Surrogate-model predictions

estimated r²SCAN+rVV10 predicts that hexagonal AlN (11-20) grown on rhombohedral BaSnF6 (10-10) has a work of separation (WoS) of 1.9 J/m².
estimated r²SCAN+rVV10 gives cubic YSe (100) grown on tetragonal Si3Ge (110) [diamond structure (100)] (remark: this method failed a lab check: work of separation) a work of separation (WoS) of 1.7 J/m².
estimated r²SCAN+rVV10 predicts that the tugarinovite-structured WO2 (111)/Mo (110) interface (remark: this method has passed no lab check, and failed one on pairs that react) has an interfacial cleavage energy of 2.6 J/m².
estimated r²SCAN+rVV10 predicts that tetragonal FePt (101) grown on face-centered cubic Rh (100) has a work of separation (WoS) of 4.3 J/m².
estimated r²SCAN+rVV10 gives orthorhombic CoB (001) grown on cubic ZnTe (100) (remark: this method failed a lab check: work of separation) a work of separation (WoS) of 1.4 J/m².
estimated r²SCAN+rVV10 predicts that I4/mmm NbPd3(112) on I41/amd Sn(100) has a work of separation (WoS) of 2.6 J/m².
estimated r²SCAN+rVV10 gives P-6m2 ZrTe(11-20) on Pnma Ni3B(001) a work of separation (WoS) of 2.8 J/m².
estimated r²SCAN+rVV10 predicts that P4/nmm CaHI(001) on P63/mmc CuScO2(11-20) has a work of separation (WoS) of 0.3 J/m².
estimated r²SCAN+rVV10 gives B1 HoN (100) grown on tetragonal SnO2 (100) a work of separation (WoS) of 1.1 J/m².
estimated r²SCAN+rVV10 gives cubic ScPt3 (100) grown on tetragonal ZnP2 (001) (remark: this method failed a lab check: work of separation) a work of separation (WoS) of 2.3 J/m².
estimated r²SCAN+rVV10 predicts that trigonal Sc2C (0001) grown on cubic YPt3 (111) has a work of separation (WoS) of 3.7 J/m².
estimated r²SCAN+rVV10 gives body-centered cubic Li (110) grown on tetragonal SrGa4 (101) a work of separation (WoS) of 1.9 J/m².
estimated r²SCAN+rVV10 predicts that orthorhombic WTe2 (001) grown on hexagonal SrAg5 (11-21) has a work of separation (WoS) of 0.9 J/m².
estimated r²SCAN+rVV10 gives Ir(111) on BaF2(110) (fluorite structure) (remark: this method failed a lab check: a work of adhesion's change between two substrates) an interfacial cleavage energy of 0.5 J/m².
estimated r²SCAN+rVV10 gives tetragonal InGaSb2 (100) [zincblende (110)] grown on monoclinic ZrSe3 (001) a work of separation (WoS) of 0.3 J/m².
estimated r²SCAN+rVV10 predicts that Fm-3m Rh2P(100) on P63/mmc CuS(0001) has a work of separation (WoS) of 2.6 J/m².
estimated r²SCAN+rVV10 predicts that the FeB-structured TiSi (110)/Ca (001) interface (remark: this method has passed no lab check, and failed one on pairs that react) has an interfacial cleavage energy of 1.8 J/m².
estimated r²SCAN+rVV10 gives the C (110) (diamond type)/Al (001) interface (remark: this method failed its lab check) an interfacial cleavage energy of 4.2 J/m².
estimated r²SCAN+rVV10 gives Im-3m Fe(111) on I4/mmm Pt2Si(101) a work of separation (WoS) of 4.1 J/m².
estimated r²SCAN+rVV10 predicts that cubic LaCd (100) grown on cubic Si (100) (remark: this method failed a lab check: work of separation) has a work of separation (WoS) of 4 J/m².
estimated r²SCAN+rVV10 gives trigonal Sb2Te (0001) grown on cubic ScN (100) (remark: this method failed a lab check: work of separation) a work of separation (WoS) of 0.5 J/m².
estimated r²SCAN+rVV10 gives rhombohedral NdAlO3 (11-20) grown on tetragonal FeGa3 (101) a work of separation (WoS) of 1.2 J/m².
estimated r²SCAN+rVV10 predicts that A15 Nb3Au (100) grown on cubic Cu3Au (100) has a work of separation (WoS) of 4 J/m².
estimated r²SCAN+rVV10 predicts that the La-terminated X1 oxyorthosilicate-structured La2SiO5 (010)/Pt3Sn (111) interface (remark: this method failed a lab check: a work of adhesion's change between two substrates) has an interfacial cleavage energy of 1 J/m².